Machine-learning estimates, not calculations

V5Si3(100)/ScPt(110) interface / ML-estimated r2SCAN+rVV10 / ideal work of separation (W_sep) 3.4 J m⁻²
TmOI(001)/BeO2H2(011) interface / ML-estimated r2SCAN+rVV10 / ideal work of separation (W_sep) 0.22 J m⁻²